Estimated by a model fitted to DFT

Calculations on R-3 Ba2BiSbO6(10-14) on I4/mmm Bi2O2Se(103) with ML-r2SCAN+rVV10 yield a work of interfacial separation of 0.8 J/m2.

Calculations on the L12 ThRh3 (110)/body-centered cubic W (110) interface with ML-r2SCAN+rVV10 yield a work of interfacial separation of 5.12 J/m2.

With ML-r2SCAN+rVV10, we obtain for the hexagonal BaAgSb (11-20)/rhombohedral RbLaS2 (10-14) interface a work of interfacial separation of 0.57 J/m2.

Calculations on the cubic YH2 (111)/hexagonal Ba4Ta2O9 (0001) interface with ML-r2SCAN+rVV10 (remark: this method failed a lab check: work of separation) yield a work of interfacial separation of 0.28 J/m2.